Compound	Theory	Free energy of segregation to grain boundaries [eV]
Zn dissolved in Ni at 400 K	ML-DFT (r2SCAN)	-0.18
P dissolved in Rh at 450 K	ML-DFT (r2SCAN)	-1.51
Te in Rh at 650 K	ML-DFT (r2SCAN)	-0.92
Ba dissolved in Ag at 600 K	ML-DFT (r2SCAN)	-1.36
N dissolved in W at 450 K	ML-DFT (r2SCAN)	-2.88
O dissolved in Mo at 600 K	ML-DFT (r2SCAN)	-2.68
Bi dissolved in Cu at 500 K	ML-DFT (r2SCAN)	-1.04
H dissolved in Ti at 600 K	ML-DFT (r2SCAN)	0.01
Re dissolved in Ti at 800 K	ML-DFT (r2SCAN)	-0.44
Sr in hcp Co at 400 K	ML-DFT (r2SCAN)	-1.87
W dissolved in Ta at 650 K	ML-DFT (r2SCAN)	-0.13
I in Rh at 750 K	ML-DFT (r2SCAN)	-1.29
Re dissolved in Pt at 650 K	ML-DFT (r2SCAN)	0.00
F dissolved in Co at 850 K	ML-DFT (r2SCAN)	-1.25
I dissolved in Rh at 500 K	ML-DFT (r2SCAN)	-1.34
F in Ti at 550 K	ML-DFT (r2SCAN)	-0.18
F in Cu at 700 K	ML-DFT (r2SCAN)	-0.92
Be dissolved in Pt at 800 K	ML-DFT (r2SCAN)	-0.37
I in Al at 550 K	ML-DFT (r2SCAN)	-1.79
Re dissolved in Cu at 450 K	ML-DFT (r2SCAN)	-0.27
I dissolved in Ni at 750 K	ML-DFT (r2SCAN)	-1.31
Tl solute in hcp Co at 850 K	ML-DFT (r2SCAN)	-0.81
Ti in Cu at 450 K	ML-DFT (r2SCAN)	-0.46
C in Pt at 900 K	ML-DFT (r2SCAN)	-0.31
K dissolved in Co at 600 K	ML-DFT (r2SCAN)	-1.88
Tl dissolved in Ni at 450 K	ML-DFT (r2SCAN)	-0.99
Bi dissolved in Rh at 550 K	ML-DFT (r2SCAN)	-0.94
Pd dissolved in Ru at 550 K	ML-DFT (r2SCAN)	-0.39
H dissolved in Pd at 400 K	ML-DFT (r2SCAN)	-0.15
B dissolved in Co at 850 K	ML-DFT (r2SCAN)	-1.42
Be dissolved in Ti at 600 K	ML-DFT (r2SCAN)	-0.38
Tc dissolved in Co at 550 K	ML-DFT (r2SCAN)	-0.24